Rough figures, taken from calculations and perturbed at random

{"formula": "m-zirconium oxide", "case": "vacancy-gallium pair (Va_O–Ga_Zr)", "xc": "approximate HSE06", "charge-state transition level (−/2−) referenced to the VBM [eV]": 5.17}
{"formula": "α-quartz silicon dioxide", "case": "potassium-carbon pair (K_i–C_O)", "xc": "approximate HSE06", "remark": "C_O–K_i(+2) may not be converged", "charge-state transition level (2+/+) referenced to the VBM [eV]": 1.6}
{"formula": "wurtzite gallium(III) nitride", "case": "hydrogen-carbon pair (H_i–C_Ga)", "xc": "approximate HSE06", "Eb for Fermi energy at mid-gap (positive if bound) [eV]": 1.94}
{"formula": "3C-SiC", "sg": "F-43m", "case": "vacancy of Si next to interstitial H", "xc": "approximate HSE06", "remark": "v_Si–H_i can rearrange into a lower defect", "charge-state transition level (0/−) under the CBM [eV]": 0.34}
{"formula": "cubic BAs", "sg": "F-43m", "case": "As on B's site next to As on B's site", "xc": "approximate HSE06", "Eb for (As_B-As_B)⁺ formed from As_B⁰ + As_B⁺ (positive if bound) [eV]": 0.69}
{"formula": "InGaZnO4", "sg": "P2/m", "case": "Sn on In's site next to a vacancy of O, an ordered alloy", "xc": "approximate HSE06", "Eb for (Sn_In-Va_O)³⁺ formed from Sn_In⁺ + Va_O²⁺ (positive if bound) [eV]": -0.64}
{"formula": "wurtzite zinc(II) oxide", "sg": "P63mc, No. 186", "case": "nitrogen-copper pair (N_O–Cu_Zn)", "xc": "approximate HSE06", "charge-state transition level (3+/2+) referenced to the VBM [eV]": 1.06}
{"formula": "diamond cubic silicon", "sg": "Fd-3m, No. 227", "case": "fluorine-selenium pair (F_i–Se_Si)", "xc": "approximate HSE06", "Eb for (Se_Si-F_i)⁰ formed from Se_Si⁺ + F_i⁻ (positive if bound) [eV]": 1.16}
{"formula": "CuAu-I ordered In0.5Ga0.5As", "case": "vacancy-zinc pair (Va_As–Zn_Ga), compositionally ordered alloy", "xc": "approximate HSE06", "Eb for (Zn_Ga-Va_As)²⁺ formed from Zn_Ga⁻ + Va_As⁺ + 2 h⁺ (positive if bound) [eV]": 0.34}
{"formula": "zinc telluride", "sg": "F-43m, No. 216", "case": "phosphorus-nitrogen pair (P_Te–N_Te)", "xc": "approximate HSE06", "remark": "the host may rearrange around N_Te–P_Te(+2)", "Eb for (N_Te-P_Te)²⁺ formed from N_Te⁻ + P_Te⁻ + 4 h⁺ (positive if bound) [eV]": 0.94}
{"formula": "zincblende aluminum arsenide", "case": "hydrogen-beryllium pair (H_i–Be_Al)", "xc": "approximate HSE06", "remark": "Be_Al–H_i(-2) is lower with its parts further apart", "charge-state transition level (0/2−) referenced to the VBM [eV]": 1.68}
{"formula": "C54 titanium disilicide", "case": "Va_Ti-mediated Co_Ti diffusion", "xc": "approximate r2SCAN", "remark": "The search reached its limit of time before it had tried every likely hop, so a lower path is likelier than usual", "Em along [1 -1 0] [eV]": 4.6}